# ML estimates for known or invented materials (not first-principles results)

We ran ML-r²SCAN with HSE06 band edges on the ZrIr<sub>2</sub>/diamond(111) interface (remark: this method failed a lab check) and found that its electron injection barrier is 4.13 eV.
When the NbPtSi/GaSb(100) interface is calculated with ML-r²SCAN with HSE06 band edges (remark: this method failed a lab check), the electron injection barrier is 0.45 eV.
When ScGa on AlGaAs2(001) is calculated with ML-r²SCAN with HSE06 band edges (remark: this method failed a lab check), the electron injection barrier is 0.65 eV.
We ran ML-r²SCAN with HSE06 band edges on ZrB2 on ZnSe(001) (remark: this method failed a lab check) and found that its electron injection barrier is 0.75 eV.
When LaCu2 on AlN(000-1) is calculated with ML-r²SCAN with HSE06 band edges (remark: this method failed a lab check), the electron injection barrier is 2.81 eV.
We ran ML-r²SCAN with HSE06 band edges on the Au<sub>3</sub>In/diamond(111) interface (remark: this method failed a lab check) and found that its electron injection barrier is 4.09 eV.
We ran ML-r²SCAN with HSE06 band edges on the Zr<sub>3</sub>In/BeTe(110) interface (remark: this method failed a lab check) and found that its electron injection barrier is 1.43 eV.
We ran ML-r²SCAN with HSE06 band edges on the NbAu<sub>2</sub>/CdZnTe<sub>2</sub>(110) interface (remark: this method failed a lab check) and found that its electron injection barrier is 0.66 eV.
We ran ML-r²SCAN with HSE06 band edges on Ca5Au2 on AlN(000-1) (remark: this method failed a lab check) and found that its electron injection barrier is 2.39 eV.
When the Fe<sub>3</sub>Ge/SiGe(110) interface is calculated with ML-r²SCAN with HSE06 band edges (remark: this method failed a lab check), the electron injection barrier is 0.61 eV.
When the Ni<sub>2</sub>B/Si(110) interface is calculated with ML-r²SCAN with HSE06 band edges (remark: this method failed a lab check), the electron injection barrier is 0.53 eV.
We ran ML-r²SCAN with HSE06 band edges on the ZrSi/AlGaN<sub>2</sub>(000-1) interface (remark: this method failed a lab check) and found that its electron injection barrier is 1.39 eV.
When the Y<sub>3</sub>Au<sub>2</sub>/Ge(100) interface is calculated with ML-r²SCAN with HSE06 band edges (remark: this method failed a lab check), the electron injection barrier is 0.26 eV.
We ran ML-r²SCAN with HSE06 band edges on the Pt<sub>2</sub>Si/β-Ga<sub>2</sub>O<sub>3</sub>(100) interface (remark: this method failed a lab check) and found that its electron injection barrier is 0.61 eV.
When the CaAg/N-terminated diamond(100) interface is calculated with ML-r²SCAN with HSE06 band edges (remark: this method failed a lab check), the electron injection barrier is 3.35 eV.
We ran ML-r²SCAN with HSE06 band edges on the LaIr<sub>5</sub>/ZnSe(110) interface (remark: this method failed a lab check) and found that its electron injection barrier is 0.73 eV.
When ScGa on BP(110) is calculated with ML-r²SCAN with HSE06 band edges (remark: this method failed a lab check), the electron injection barrier is 1.25 eV.
We ran ML-r²SCAN with HSE06 band edges on Zr3Ga2 on c-BN(110) (remark: this method failed a lab check) and found that its electron injection barrier is 3.04 eV.
When the Zr<sub>2</sub>Ni/GaN(0001) interface is calculated with ML-r²SCAN with HSE06 band edges (remark: this method failed a lab check), the electron injection barrier is 0.67 eV.
When the YGa<sub>6</sub>/AlN(000-1) interface is calculated with ML-r²SCAN with HSE06 band edges (remark: this method failed a lab check), the electron injection barrier is 2.61 eV.
When the Yb/H-terminated diamond(110) interface is calculated with ML-r²SCAN with HSE06 band edges (remark: this method failed a lab check), the electron injection barrier is 4.07 eV.
We ran ML-r²SCAN with HSE06 band edges on V3Pt on β-Ga2O3(-201) (remark: this method failed a lab check) and found that its electron injection barrier is -0.16 eV.
We ran ML-r²SCAN with HSE06 band edges on LaCu2 on 4H-SiC(000-1) (remark: this method failed a lab check) and found that its electron injection barrier is 2.21 eV.
We ran ML-r²SCAN with HSE06 band edges on the Cr<sub>3</sub>Si/F-terminated diamond(110) interface (remark: this method failed a lab check) and found that its electron injection barrier is 0.79 eV.